Machine-learning estimates, not calculations

{"formula": "4H-SiC", "case": "Si-on-C substitution next to a single Sn atom replacing Si", "xc": "ML-HSE06", "binding energy (positive if they attract) (between neutral defects) [eV]": -0.14}
{"formula": "monoclinic ZrO2", "case": "complex of the C-on-O substitution and Mn at an interstitial site at nearest-neighbour separation", "xc": "ML-predicted HSE06", "E_B (neutral) [eV]": 2.54}
{"formula": "β-Ga2O3", "sg": "C2/m", "case": "extra Li atom between lattice sites with Mo occupying one Ga site as its nearest neighbour", "xc": "surrogate HSE06", "association energy for Mo_Ga(+2) + Li_i(+1) → Mo_Ga–Li_i(+3) [eV]": -0.71}
{"formula": "cubic GaAs", "case": "complex of a single In atom replacing Ga and Li on the Ga sublattice at nearest-neighbour separation", "xc": "ML-predicted HSE06", "binding energy of the 0 complex [eV]": 0.05}
{"formula": "rock-salt MgO", "case": "vacant Mg site paired with the Mg vacancy", "xc": "ML-HSE06", "energy gain upon v_Mg(-2) + v_Mg(-1) → v_Mg–v_Mg(-3) [eV]": -0.13}
{"formula": "α-GaN", "case": "Na on the Ga sublattice paired with the Be-on-Ga substitution at nearest-neighbour distance", "xc": "surrogate HSE06", "binding energy (positive if they attract) (between neutral defects) [eV]": 1.23}
{"formula": "germanium", "case": "Bi on Ge's site next to O on Ge's site", "xc": "ML-HSE06", "binding energy (positive if they attract) (Bi_Ge(+1) + O_Ge(-1) → Bi_Ge–O_Ge(0)) [eV]": 1.42}
{"formula": "Hf0.5Zr0.5O2 in hafnia's polar orthorhombic form, with Hf and Zr in alternate (001) planes", "case": "complex of a Cu_Zr substitution and Sr substituting for Hf", "xc": "ML-predicted HSE06", "binding energy at E_F = the host's own trapped hole's level [eV]": 0.85}